Hg6HfS8 (Fm-3m) by ML-DFT (r2SCAN) => minimum lattice contribution to the thermal conductivity 0.407 W/m-K